Rough figures, taken from calculations and perturbed at random

At the approximate HSE06 level, an extra, interstitial O atom beside W on the Hf site in monoclinic HfO2 (remark: W_Hf–O_i(-2) is lower with its parts further apart) shows a position of the -1/-2 level above the VBM of 4.27 eV.

At the approximate HSE06 level, the Al vacancy paired with a single F atom replacing O at nearest-neighbour distance in α-Al2O3 (remark: v_Al can rearrange into a lower defect) shows a neutral complex dissociation energy of 8.46 eV.